Estimates for ideal, clean interfaces

When a cubic Na(100)/trigonal MgAl2C2(0001) junction is calculated with estimated r2SCAN+rVV10 (remark: this method failed a lab check: work of separation), the work of separation is 0.45 J/m².

We ran estimated r2SCAN+rVV10 on a hexagonal Mo2GaC(10-10)/cubic LiGa(110) junction and found that its work of separation is 1.81 J/m².

We ran estimated r2SCAN+rVV10 on a cubic LaPt2(111)/cubic CuAu3(100) junction and found that its work of separation is 2.95 J/m².

When a hexagonal Ti5Si3(10-10)/cubic Nb(110) junction is calculated with estimated r2SCAN+rVV10, the work of separation is 4.23 J/m².

When a cubic AgI(100)/tetragonal TeO2(101) junction is calculated with estimated r2SCAN+rVV10, the work of separation is 0.37 J/m².

When a cubic Pd13Te3(100)/cubic RbCaF3(100) junction is calculated with estimated r2SCAN+rVV10 (remark: this method failed a lab check: work of separation), the work of separation is 0.67 J/m².

We ran estimated r2SCAN+rVV10 on a cubic TiN(100)/rhombohedral NaLuS2(10-14) junction (remark: this method failed a lab check: work of separation) and found that its work of separation is 0.68 J/m².

When a tetragonal Ti4O5(001)/cubic Na(100) junction is calculated with estimated r2SCAN+rVV10, the work of separation is 0.58 J/m².

We ran estimated r2SCAN+rVV10 on a tetragonal TaO2(110)/monoclinic TaSb2(20-1) junction and found that its work of separation is 0.97 J/m².

We ran estimated r2SCAN+rVV10 on Cmcm Hf3AlN(021) on Pnma HfSi(001) and found that its work of separation is 3.28 J/m².

When Pnma NiSi(011) on P63/mmc CuS(0001) is calculated with estimated r2SCAN+rVV10, the work of separation is 1.81 J/m².

When a cubic ZrRu(110)/hexagonal WSe2(0001) junction is calculated with estimated r2SCAN+rVV10 (remark: this method failed a lab check: work of separation), the work of separation is 1.22 J/m².

When a cubic Ag(110)/cubic ErNiSb(110) junction is calculated with estimated r2SCAN+rVV10 (remark: this method failed a lab check: work of separation), the work of separation is 1.86 J/m².

We ran estimated r2SCAN+rVV10 on a hexagonal LaZn5(11-21)/rhombohedral Ba2NF(01-12) junction (remark: this method failed a lab check: work of separation) and found that its work of separation is 0.67 J/m².

We ran estimated r2SCAN+rVV10 on a cubic Co2MnSn(111)/cubic LaMg3(111) junction and found that its work of separation is 3.25 J/m².

We ran estimated r2SCAN+rVV10 on P4/mmm CoPt(100) on P63/mmc Co(0001) and found that its work of separation is 4.15 J/m².

We ran estimated r2SCAN+rVV10 on Ce(001) on HfC(110) (rock salt structure) (remark: this method has passed no lab check, and failed one on pairs that react) and found that its work of separation is 3.95 J/m².

When a rhombohedral NiS(02-21)/cubic Ta(110) junction is calculated with estimated r2SCAN+rVV10, the work of separation is 4.17 J/m².

We ran estimated r2SCAN+rVV10 on a cubic Pt(110)/cubic TbHg(110) junction and found that its work of separation is 4.48 J/m².

When a tetragonal NbAs(001)/orthorhombic ScAlN2(110) [wurtzite (10-10)] junction is calculated with estimated r2SCAN+rVV10 (remark: this method failed a lab check: work of separation), the work of separation is 2.87 J/m².

We ran estimated r2SCAN+rVV10 on a cubic TaN(100)/hexagonal LiO(10-12) junction (remark: this method failed a lab check: work of separation) and found that its work of separation is 6.72 J/m².

We ran estimated r2SCAN+rVV10 on an orthorhombic YGe(001)/orthorhombic CdP2(100) junction (remark: this method failed a lab check: work of separation) and found that its work of separation is 1.28 J/m².

When a tetragonal Mo2N(001)/cubic LiI(100) junction is calculated with estimated r2SCAN+rVV10 (remark: this method failed a lab check: work of separation), the work of separation is 0.69 J/m².

We ran estimated r2SCAN+rVV10 on Im-3m Fe(111) on Pnma Sr2Si(100) (remark: this method failed a lab check: work of separation) and found that its work of separation is 1.86 J/m².